Estimates for ideal, clean interfaces

crystal & method & remark & work of separation [J/m²] \\
\hline
Nb$_3$Sn(100) (Pm$\bar{3}$n)/HoS(100) (Fm$\bar{3}$m) stack & ML-predicted r2SCAN+rVV10 & - & 2.08 \\
Sr$_2$Nb$_5$O$_9$(001) (P4/mmm)/TmIn$_3$(100) (Pm$\bar{3}$m) stack & ML-predicted r2SCAN+rVV10 & - & 1.33 \\
AuSn(10$\bar{1}$0) (P6$_3$/mmc)/Ni$_2$Si(101) (Pnma) stack & ML-predicted r2SCAN+rVV10 & - & 2.05 \\
Li(110) on MoO2(−101) (tugarinovite structure) & ML-predicted r2SCAN+rVV10 & this method has passed no lab check, and failed one on pairs that react & 2.45 \\
Rb$_2$O(110) (Fm$\bar{3}$m)/Ba$_2$ZnAs$_2$(010) (Ibam) stack & ML-predicted r2SCAN+rVV10 & - & 0.61 \\
Nb$_3$Sn(111) (Pm$\bar{3}$n)/AlP(111)A (F$\bar{4}$3m) stack & ML-predicted r2SCAN+rVV10 & this method failed a lab check: work of separation & 3.11 \\
PtGe(001) (Pnma)/CdCN$_2$(11$\bar{2}$0) (R$\bar{3}$m) stack & ML-predicted r2SCAN+rVV10 & this method failed a lab check: work of separation & 1.07 \\
NbRh$_3$(100) (Pm$\bar{3}$m)/SiSe$_2$(110) (Ibam) stack & ML-predicted r2SCAN+rVV10 & this method failed a lab check: work of separation & 1.86 \\
LaNi$_2$(111) (Fd$\bar{3}$m)/ZrGe$_2$(021) (Cmcm) stack & ML-predicted r2SCAN+rVV10 & - & 2.54 \\
I41/amd Mo2N(100) on Cmcm YGe(010) & ML-predicted r2SCAN+rVV10 & - & 3.12 \\
PdGa(111) (P2$_1$3)/InSe(0001) (P6$_3$/mmc) stack & ML-predicted r2SCAN+rVV10 & this method failed a lab check: work of separation & 0.97 \\
LiPb(11$\bar{2}$0) (R$\bar{3}$m)/Os(10$\bar{1}$0) (P6$_3$/mmc) stack & ML-predicted r2SCAN+rVV10 & - & 2.56 \\
LuPO$_4$(100) (I4$_1$/amd)/SrUO$_4$(01$\bar{1}$2) (R$\bar{3}$m) stack & ML-predicted r2SCAN+rVV10 & - & 0.88 \\
Pd$_2$Si(10$\bar{1}$0) (P$\bar{6}$2m)/Ni(100) (Fm$\bar{3}$m) stack & ML-predicted r2SCAN+rVV10 & - & 4 \\
LiZn(100) (Fd$\bar{3}$m)/CoPt(001) (P4/mmm) stack & ML-predicted r2SCAN+rVV10 & - & 3.28 \\
Pm-3m FeNi3(110) on Pm-3m Ni3Si(110) & ML-predicted r2SCAN+rVV10 & - & 6.05 \\
SrNb$_2$O$_6$(010) (P2$_1$/c)/InSb(110) (F$\bar{4}$3m) stack & ML-predicted r2SCAN+rVV10 & - & 0.5 \\
ZnF$_2$(100) (P4$_2$/mnm)/RbLuSe$_2$(10$\bar{1}$4) (R$\bar{3}$m) stack & ML-predicted r2SCAN+rVV10 & - & 0.83 \\
MoO$_2$(001) (P4$_2$/mnm)/AlGaN$_2$(010) (Pmc2$_1$) [wurtzite (10-10)] stack & ML-predicted r2SCAN+rVV10 & this method failed a lab check: work of separation & 2.29 \\
YB$_6$(110) (Pm$\bar{3}$m)/Sc$_5$Si$_3$(10$\bar{1}$0) (P6$_3$/mcm) stack & ML-predicted r2SCAN+rVV10 & - & 3.81 \\
VTc(111) (Pm$\bar{3}$m)/GeO$_2$(10$\bar{1}$0) (P3$_1$21) stack & ML-predicted r2SCAN+rVV10 & this method failed a lab check: work of separation & 3.62 \\
P-3m1 SnS2(0001) on I4/mmm PbF4(001) & ML-predicted r2SCAN+rVV10 & - & 0.25 \\
NiAl(111) (Pm$\bar{3}$m)/Ti$_2$AlN(0001) (P6$_3$/mmc) stack & ML-predicted r2SCAN+rVV10 & - & 4.63 \\
ThSe(100) (Fm$\bar{3}$m)/PbTe(100) (Fm$\bar{3}$m) stack & ML-predicted r2SCAN+rVV10 & this method failed a lab check: work of separation & 0.9 \\
HfMo$_2$(100) (Fd$\bar{3}$m)/LaRu$_2$(100) (Fd$\bar{3}$m) stack & ML-predicted r2SCAN+rVV10 & - & 5.45 \\
LaRh$_2$(111) (Fd$\bar{3}$m)/TiW(111) (Fd$\bar{3}$m) [bcc (111)] stack & ML-predicted r2SCAN+rVV10 & - & 3.88 \\
Fm-3m Ni(100) on P21/c HfO2(10-1) & ML-predicted r2SCAN+rVV10 & this method failed a lab check: work of separation & 1.64 \\
Sb(0001) (R$\bar{3}$m)/Ag$_3$AsS$_4$(010) (Pmn2$_1$) stack & ML-predicted r2SCAN+rVV10 & this method failed a lab check: work of separation & 0.38 \\
MgAu(100) (Pm$\bar{3}$m)/TaC(100) (Fm$\bar{3}$m) stack & ML-predicted r2SCAN+rVV10 & - & 2.66 \\
CdCl$_2$(0001) (R$\bar{3}$m)/PbTiO$_3$(100) (P4mm) stack & ML-predicted r2SCAN+rVV10 & - & 0.31 \\
PtGe(001) (Pnma)/ThRh$_3$(100) (Pm$\bar{3}$m) stack & ML-predicted r2SCAN+rVV10 & - & 3.9 \\
Ti$_4$O$_5$(101) (I4/m)/NaTmS$_2$(0001) (R$\bar{3}$m) stack & ML-predicted r2SCAN+rVV10 & this method failed a lab check: work of separation & 1.63 \\